{"compound": "Na6AgHf2 (01-18) surface", "space_group": "R-3m, no. 166", "method": "ML-r²SCAN", "work function φ [eV]": 2.7}
{"compound": "Nb (110) on PbF2 (111)", "method": "ML-r²SCAN+rVV10 with HSE06 band edges", "n-type barrier height [eV]": 2.2}